Predictions of a model fitted to DFT for possibly hypothetical materials:

[ML-r2SCAN+rVV10] rubidium indium sulfide (Rb3InS3) [Cmce]: formation energy = -1.27 eV per atom